Estimated by a model fitted to DFT

[ML-predicted r2SCAN+rVV10] Cmcm HfGe2(021) on Fm-3m K2Te(110) (remark: this method failed a lab check: work of separation): work of separation (WoS) = 0.6 J/m²
[ML-predicted r2SCAN+rVV10] TiC (100)/DyH2 (111) junction: work of separation (WoS) = 2.1 J/m²
[ML-predicted r2SCAN+rVV10] ZnWO4 (010)/NaH (100) junction: work of separation (WoS) = 0.8 J/m²
[ML-predicted r2SCAN+rVV10] SnS (100)/Nd2O2Se (0001) junction: work of separation (WoS) = 0.5 J/m²